Machine-learning estimates, not calculations

surrogate r2SCAN+rVV10 run on Pm-3m PrB6(111) on Fm-3m CeO2(111) (remark: this method failed a lab check: work of separation) finished: interface separation energy = 1.46 J/m^2
surrogate r2SCAN+rVV10 run on P63/mmc Mo2GaC(10-12) on a R-3m bismuth(01-12) substrate finished: interface separation energy = 1.69 J/m^2
surrogate r2SCAN+rVV10 run on I41md NbP(001) on P-421m BaS3(101) (remark: this method failed a lab check: work of separation) finished: interface separation energy = 3.03 J/m^2
surrogate r2SCAN+rVV10 run on Fd-3m ZrMo2(110) on a Pnma Ca3SiO(100) substrate (remark: this method failed a lab check: work of separation) finished: interface separation energy = 1.66 J/m^2